Estimated by a model fitted to DFT

{"compound": "monoclinic HfO₂", "system": "Li–Y complex (Li_Hf–Y_Hf)", "method": "estimated HSE06", "remark": "shallow levels aren't counted", "transition level (-4/-2) above E_v [eV]": 2.13}